Estimates, from a fitted model

For each compound: ML-estimated high-frequency dielectric constant; ML-estimated modulus of compression [GPa]; ML-estimated melting point [K]; ML-estimated formation enthalpy [eV per atom]
W0.7Mo0.3O3 5.5 89 1426 -2.11
Li5GeN3 4.23 85 1367 -0.68
TiO(WO4) 4.32 69 1523 -2.60
K2Dy2As2Pb3S13 6.2 28.1 993 -0.90
LuFe0.77Mn0.23O3 4.98 178 1896 -2.87
NaZn0.85Ni0.15F3 1.97 68 1053 -2.74
SrMnP2O7 2.74 64 1352 -2.81